Crystal	Functional	Remark	Static dielectric constant
a-In7S93 (at.%)	ML-r²SCAN	a learned potential made the glass	6.09
a-(Ga2O3)0.553(SiO2)0.228(ZnO)0.146(In2O3)0.073	ML-r²SCAN	a learned potential made the glass	10.5
a-La2O3–Al2O3–In2O3 (68 mol% La2O3, 19 mol% Al2O3, 13 mol% In2O3)	ML-r²SCAN	a learned potential made the glass	21.9
amorphous Fe46Hf32Zr22 oxide	ML-r²SCAN	a learned potential made the glass	18.9
a-Si0.73B0.27O1.55N0.21	ML-r²SCAN	a learned potential made the glass	3.99
a-Mg–Si–O–N (27.5 at.% Mg, 16.9 at.% Si, 44.5 at.% O and 11.1 at.% N)	ML-r²SCAN	a learned potential made the glass	8.9
a-(SiO2)0.758(B2O3)0.18(In2O3)0.062	ML-r²SCAN	a learned potential made the glass	4.50
a-(Ga2O3)0.818(HfO2)0.182	ML-r²SCAN	a learned potential made the glass	12.0
amorphous Si82K11Al7 oxide	ML-r²SCAN	a learned potential made the glass	4.61
a-(In2O3)0.424(ZrO2)0.4(Ga2O3)0.176	ML-r²SCAN	a learned potential made the glass	17.0
a-Si0.87Al0.13O0.38N1.03	ML-r²SCAN	a learned potential made the glass	7.8
amorphous Cr54Si46 oxynitride with 42% N	ML-r²SCAN	a learned potential made the glass	11.3
amorphous Sn49La31Al20 oxide	ML-r²SCAN	a learned potential made the glass	16.4
amorphous Sn73B27 oxynitride with 81% N	ML-r²SCAN	a learned potential made the glass	20.9
a-(SnO2)0.606(Nb2O5)0.143(WO3)0.251	ML-r²SCAN	a learned potential made the glass	14.7
amorphous La52N48 oxide	ML-r²SCAN	a learned potential made the glass	16.3
a-(Al2O3)0.56(Ta2O5)0.27(La2O3)0.17	ML-r²SCAN	a learned potential made the glass	14.2
a-(Nb2O5)0.49(Bi2O3)0.41(Al2O3)0.1	ML-r²SCAN	a learned potential made the glass	25.1
a-Ga12In10Te19Se59 (at.%)	ML-r²SCAN	a learned potential made the glass	19.4
a-(Ta2O5)0.724(SiO2)0.155(GeO2)0.121	ML-r²SCAN	a learned potential made the glass	15.8
a-Al0.41Si0.33Ge0.26O1.47N0.22	ML-r²SCAN	a learned potential made the glass	7.06
a-In4Ge48Se48 (at.%)	ML-r²SCAN	a learned potential made the glass	22.6
a-(Nb2O5)0.869(HfO2)0.131	ML-r²SCAN	a learned potential made the glass	23.6
a-Ga2O3-In2O3 (molar ratio 53:47)	ML-r²SCAN	a learned potential made the glass	13.8
a-Zr0.57Si0.43O0.88N0.75	ML-r²SCAN	a learned potential made the glass	18.1
a-(P2O5)0.307(SiO2)0.536(TiO2)0.157	ML-r²SCAN	a learned potential made the glass	5.53
amorphous Hf73Ni27 oxide	ML-r²SCAN	a learned potential made the glass	18.6
a-(In2O3)0.575(Al2O3)0.195(SnO2)0.23	ML-r²SCAN	a learned potential made the glass	14.5
a-(B2O3)0.25(GeO2)0.462(TeO2)0.2(SiO2)0.088	ML-r²SCAN	a learned potential made the glass	6.25
a-Ge18As15S67 (at.%)	ML-r²SCAN	a learned potential made the glass	6.47
amorphous Bi54Ti27La19 oxide	ML-r²SCAN	a learned potential made the glass	26.0
amorphous Zn59B36Ga5 oxide	ML-r²SCAN	a learned potential made the glass	9.3